Approximate values from a learned model for known or invented materials (not calculations):

BaMn2SiSeS3 [P2/c]; ML-r²SCAN; static dielectric constant: 13.9
BaPbSb2S6 [Pmn21]; ML-HSEsol; static dielectric constant: 37.2
ordered Ba2.5Sr2.5CrB4O14 [C222]; ML-r²SCAN; static dielectric constant: 11.1
Ba2OsTeO6 [C2/m]; ML-HSE06; static dielectric constant: 31.5
Ba2YInS5 [P1]; ML-r²SCAN and r²SCAN+rVV10; static dielectric constant: 13.7
KTlBeF6 [P21/m]; ML-r²SCAN; static dielectric constant: 7.7
Al3Cu3Sn2S10 [I-42d]; ML-r²SCAN and r²SCAN+rVV10; static dielectric constant: 9.4
K2Ti6O13 [C2/m]; ML-r²SCANh; static dielectric constant: 31.0
NaMgAlS3 [Cc]; ML-r²SCAN; static dielectric constant: 6.6
LaNd2GaO6 [Pnma]; ML-r²SCAN+U and HSE06; static dielectric constant: 24.2
TaZrO4 [Cmm2]; ML-r²SCAN+U and HSE06; static dielectric constant: 29.2
Ba2CuSi2O7 [P-1]; ML-r²SCAN and HSE06; static dielectric constant: 8.1
CaSm2O4 [Pnma]; ML-r²SCANh; static dielectric constant: 26.0
GdGa(BO3)2 [R-3]; ML-r²SCAN+U and HSE06; static dielectric constant: 12.5
Ho2CdTe4 [Fd-3m]; ML-r²SCAN; static dielectric constant: 14.6
AlSi29C29N [Cm]; ML-r²SCAN; static dielectric constant: 9.8
Cs6Ni3Sb2P4 [Cmcm]; ML-r²SCAN; static dielectric constant: 12.3
LaMoO3 [Pnma]; ML-PBEsol+U; static dielectric constant: 20.5
NaLiCa6ZnSe3Cl10 [Cm]; ML-r²SCAN+rVV10; static dielectric constant: 8.1
Sm2MgTiO6 [P21/c]; ML-r²SCAN+U, with HSE06's ε∞; static dielectric constant: 23.2
In3CrCl6 [R-3c]; ML-r²SCAN+U+rVV10 and HSE06; static dielectric constant: 24.6
BaLa2F8 [P4mm]; ML-r²SCANh; static dielectric constant: 11.1
RbSc(SeO3)2 [P1]; ML-r²SCAN; static dielectric constant: 9.0
NdSi6H8O4·2H2O [P-1]; ML-r²SCAN+rVV10 and HSE06; static dielectric constant: 4.49